{"formula": "amorphous Ge30Sb33Se37", "xc": "ML-r2SCAN+rVV10", "remark": "a learned potential made the glass", "bond length (mean) [Å]": 2.61}